Estimates for ideal, clean interfaces

Calculations on the YGa2(11-20)/NbB2(0001) interface with ML-r²SCAN+rVV10 yield a separation work of 3.76 J/m².
With ML-r²SCAN+rVV10, we obtain for the CsAu(110)/TiO2(101) [I4_1/amd] interface a separation work of 0.49 J/m².
Calculations on a film of Li(110) on lithiophosphate-type Li3PO4(010) with ML-r²SCAN+rVV10 (remark: this method failed a lab check: a work of adhesion's change between two substrates) yield an ideal work of separation (W_sep) of 0.67 J/m².
Calculations on the Au(110)/RuO2(110) interface with ML-r²SCAN+rVV10 yield a separation work of 1.31 J/m².
With ML-r²SCAN+rVV10, we obtain for the Hf3Ge2(110)/K3P(10-10) interface (remark: this method failed a lab check: work of separation) a separation work of 1.51 J/m².
With ML-r²SCAN+rVV10, we obtain for the TaB2(0001)/InS(010) interface (remark: this method failed a lab check: work of separation) a separation work of 3.41 J/m².
With ML-r²SCAN+rVV10, we obtain for the Hf(10-11)/RuB2(001) interface a separation work of 5.18 J/m².
With ML-r²SCAN+rVV10, we obtain for the Ge(100)/KLaTe2(01-12) interface a separation work of 0.94 J/m².
Calculations on the Ir4Si5(10-1)/Ta2C(10-10) interface with ML-r²SCAN+rVV10 yield a separation work of 4.72 J/m².
With ML-r²SCAN+rVV10, we obtain for P42/nmc HfO2(101) on Fm-3m Rb2PtCl6(111) a separation work of 0.52 J/m².
With ML-r²SCAN+rVV10, we obtain for the BaNb4O6(001)/CoSn(10-10) interface a separation work of 1.36 J/m².
With ML-r²SCAN+rVV10, we obtain for the ScPt3(111)/NiSi2(110) interface a separation work of 3.45 J/m².
With ML-r²SCAN+rVV10, we obtain for the HfGe2(010)/LuPd(110) interface a separation work of 2.67 J/m².
Calculations on the PtSi(101)/Pt2Si(100) interface with ML-r²SCAN+rVV10 yield a separation work of 2.72 J/m².
Calculations on the NaH(100)/IrF3(10-11) interface with ML-r²SCAN+rVV10 yield a separation work of 2.45 J/m².
With ML-r²SCAN+rVV10, we obtain for Fd-3m YIr2(111) on C2/m Ga4GeO8(20-1) (remark: this method failed a lab check: work of separation) a separation work of 1.49 J/m².
With ML-r²SCAN+rVV10, we obtain for the VTc(110)/TaN(10-10) [P-62m] interface a separation work of 4.57 J/m².
With ML-r²SCAN+rVV10, we obtain for the Na(100)/SnO(001) interface (remark: this method failed a lab check: work of separation) a separation work of 0.31 J/m².
Calculations on the NiAs(10-10)/Cd(0001) interface with ML-r²SCAN+rVV10 yield a separation work of 1.16 J/m².
With ML-r²SCAN+rVV10, we obtain for the MnPd(001)/Co2FeAl(100) interface a separation work of 5.27 J/m².
With ML-r²SCAN+rVV10, we obtain for the NbAs(101)/BaSnF6(11-20) interface (remark: this method failed a lab check: work of separation) a separation work of 0.51 J/m².
With ML-r²SCAN+rVV10, we obtain for Fm-3m Ag(111) on I41/a AgTcO4(112) (remark: this method failed a lab check: work of separation) a separation work of 0.83 J/m².
With ML-r²SCAN+rVV10, we obtain for the LiTa3O8(110)/RbO(001) interface a separation work of 0.58 J/m².
With ML-r²SCAN+rVV10, we obtain for Fm-3m Rh2P(100) on Fm-3m Rh(111) a separation work of 4.48 J/m².